These calculated values have been blurred a little, so none is exact.

Note on Cu migration by the vacancy mechanism in MgO (Fm-3m, rock-salt, on Mg's site, paired with a vacancy of Mg, charge -2, unpaired electrons: 1) (remark: The lowest form has the vacancy as far from the guest as the definition allows, so they may repel, and be kept together only by the definition): highest solute-jump saddle-point energy E<sub>sp</sub> with approximate r²SCAN is 0.98 eV.
For reference, the approximate HSE highest solute-jump saddle-point energy E<sub>sp</sub> for La migration by the vacancy mechanism in GeO2 (P42/mnm, rutile, on Ge's site, paired with a vacancy of Ge, charge -5) is 1.66 eV.
As for diffusion of the Re<sub>Ta</sub>-V<sub>Ta</sub> complex in WC-type TaN (P-6m2, No. 187), the highest solute-jump saddle-point energy E<sub>sp</sub> with approximate r²SCAN comes out at about 3.65 eV.
Result for diffusion of the C<sub>O</sub>-V<sub>O</sub> complex in α-quartz GeO<sub>2</sub> (P3<sub>1</sub>21, No. 152, doubly negative), approximate r²SCAN level, highest solute-jump saddle-point energy E<sub>sp</sub>: about 2.39 eV.
The approximate HSE functional places the highest solute-jump saddle-point energy E<sub>sp</sub> for diffusion of the S<sub>N</sub>-V<sub>N</sub> complex in wurtzite AlN (P6<sub>3</sub>mc, No. 186, doubly positive) (remark: The guest and the vacancy have formal charges of one sign, so they may repel, and be kept together only by the definition) at about 4.5 eV.
The table lists the approximate r²SCAN highest solute-jump saddle-point energy E<sub>sp</sub> for Mo migration by the vacancy mechanism in Al (Fm-3m, fcc, on Al's site, paired with a vacancy of Al) as 2.6 eV.
Property: highest solute-jump saddle-point energy E<sub>sp</sub>; system: diffusion of the Mn<sub>Rh</sub>-V<sub>Rh</sub> complex in fcc Rh (Fm-3m, No. 225); approximate r²SCAN value: about 0.61 eV.
For reference, the approximate HSE highest solute-jump saddle-point energy E<sub>sp</sub> for diffusion of the Be<sub>Ga</sub>-V<sub>Ga</sub> complex in zinc-blende GaAs (F-43m, No. 216, net charge -4) (remark: The guest and the vacancy have formal charges of one sign, so they may repel, and be kept together only by the definition) is 1.5 eV.
For diffusion of the Pd<sub>Co</sub>-V<sub>Co</sub> complex in fluorite-type CoSi<sub>2</sub> (Fm-3m, No. 225), the approximate r²SCAN highest solute-jump saddle-point energy E<sub>sp</sub> is about 2.60 eV.
